# Predictions of a model fitted to DFT for materials that may not exist

amorphous Ti57Al29Ta7Si7 oxide was studied in ML-r2SCAN (remark: a learned potential made the glass), where its estimated Eg including tail states equals 2.93 eV. Within ML-r2SCAN+U, triclinic Mn5Tl10Te3S2O30 [P1, triclinic] is found to have a mh* of 7.2 m0. Within ML-r2SCAN+rVV10, tetragonal Co5Ni7 [P4/mmm, tetragonal] is found to have an estimated energy band gap of 0.00 eV. ZnFe(CO4)2 [P21/m] was studied in ML-r2SCAN+U (remark: without LO-TO splitting), where its ω_max(Γ) equals 1471 cm-1. Within ML-HSE06, Cs3As2PAu3S9 [C2/m] is found to have an estimated energy band gap of 2.15 eV. Within ML-HSE06, a-SiYHfON (17.8 at.% Si, 12.1 at.% Y, 8 at.% Hf, 46.5 at.% O and 15.5 at.% N) (remark: a learned potential made the glass) is found to have an estimated Eg including tail states of 4.36 eV. MgCoO(PO4) [P-1] was studied in ML-r2SCAN+U, where its mh* equals 3.3 m0. ScZn12 on Si(110), with segregated Sb was studied in ML-r2SCAN, where its interfacial energy γ equals 0.89 J/m^2. Within ML-r2SCAN+rVV10, orthorhombic CsAsS6 [Pmn21, orthorhombic] (at 300 K) is found to have an isotopically pure lattice thermal conductivity of 0.40 W/m·K. A neutral S vacancy defect in trigonal PrEu2S3 [P-3m1, trigonal] (S-rich) was studied in ML-r2SCAN, where its energy of formation equals 5.24 eV. The (10-1) surface of BaRhSb [P21/c] was studied in ML-r2SCAN, where its WF equals 2.84 eV. tetragonal Li2PbThF8 [I-4, tetragonal] was studied in ML-r2SCAN, where its mh* equals 6.3 m0.